Machine-learning estimates, not calculations

Task: estimate the ML-predicted DFT-HSE06 result for diffusion of silicon-site arsenic via silicon vacancies in 4H-carborundum [P6₃mc] (+2 charge state).
Answer: migration barrier 6.48 eV

Task: estimate the ML-DFT-r2SCAN result for migration of the hafnium interstitial in zinc-blende gallium monophosphide [F4̄3m] (neutral).
Answer: migration barrier 1.49 eV